Rough figures, taken from calculations and perturbed at random

{"formula": "α-Al2O3", "case": "N on O's site next to a vacancy of Al", "xc": "approximate HSE06", "remark": "N_O–v_Al can rearrange into a lower defect; v_Al can rearrange into a lower defect", "complex binding energy with E_F at mid-gap [eV]": -0.64}